Compound  Method  Remark  Result
β-(In0.25Ga0.75)2O3–β-(Al0.25Ga0.75)2O3 heterointerface on β-In0.25Ga1.75O3(001)  an ML model of a dielectric-dependent hybrid + spin-orbit coupling  this method failed a lab check  barrier height for electrons going from β-In0.5Ga1.5O3 to β-Al0.5Ga1.5O3 0.6 eV
PbSnO3–BiInO3 heterointerface on Ba0.5Pb0.5SnO3(001)  an ML model of a dielectric-dependent hybrid + spin-orbit coupling  this method failed a lab check  barrier height for electrons going from PbSnO3 to BiInO3 0.7 eV
NaNbO3/BiScO3 on Sr0.5Pb0.5SnO3(001)  an ML model of a dielectric-dependent hybrid + spin-orbit coupling  this method failed a lab check  barrier height for electrons going from NaNbO3 to BiScO3 0.9 eV
BiScO3–SrSn0.25Ti0.75O3 heterointerface on SrTiO3(001)  an ML model of a dielectric-dependent hybrid + spin-orbit coupling  this method failed a lab check  barrier height for electrons going from BiScO3 to SrSn0.25Ti0.75O3 -0.7 eV
β-Ga2O3–β-(Al0.75Ga0.25)2O3 heterointerface on β-Al0.5In0.25Ga1.25O3(−201)  an ML model of a dielectric-dependent hybrid + spin-orbit coupling  this method failed a lab check  barrier height for electrons going from β-Ga2O3 to β-Al1.5Ga0.5O3 1.2 eV
K0.5Ag0.5NbO3–LaAlO3 heterointerface on SrTiO3(001)  an ML model of a dielectric-dependent hybrid + spin-orbit coupling  this method failed a lab check  barrier height for electrons going from K0.5Ag0.5NbO3 to LaAlO3 2.4 eV
BiAl0.75Sc0.25O3–PbTi0.5Ge0.5O3 heterointerface on LaScO3(001)  an ML model of a dielectric-dependent hybrid + spin-orbit coupling  this method failed a lab check  barrier height for electrons going from BiAl0.75Sc0.25O3 to PbTi0.5Ge0.5O3 0.3 eV
β-AlGaO3/β-In0.5Ga1.5O3 on β-Ga2O3(010)  an ML model of a dielectric-dependent hybrid + spin-orbit coupling  this method failed a lab check  barrier height for electrons going from β-AlGaO3 to β-In0.5Ga1.5O3 -1.6 eV
β-(Al0.75In0.25)2O3–β-Al1.25In0.25Ga0.5O3 heterointerface on β-Ga2O3(001)  an ML model of a dielectric-dependent hybrid + spin-orbit coupling  this method failed a lab check  barrier height for electrons going from β-Al1.5In0.5O3 to β-Al1.25In0.25Ga0.5O3 -0.1 eV
KTa0.5Sb0.5O3/K0.5Ag0.5SbO3 on PbTiO3(001)  an ML model of a dielectric-dependent hybrid + spin-orbit coupling  this method failed a lab check  barrier height for electrons going from KTa0.5Sb0.5O3 to K0.5Ag0.5SbO3 -3.3 eV
β-Al0.75In0.5Ga0.75O3–β-Al0.25In0.25Ga1.5O3 heterointerface on β-Ga2O3(−201)  an ML model of a dielectric-dependent hybrid + spin-orbit coupling  this method failed a lab check  barrier height for electrons going from β-Al0.75In0.5Ga0.75O3 to β-Al0.25In0.25Ga1.5O3 -0.1 eV
KTaO3–SrZr0.75Ge0.25O3 heterointerface on K0.5Ag0.5Nb0.75Sb0.25O3(001)  an ML model of a dielectric-dependent hybrid + spin-orbit coupling  this method failed a lab check  barrier height for electrons going from KTaO3 to SrZr0.75Ge0.25O3 2.2 eV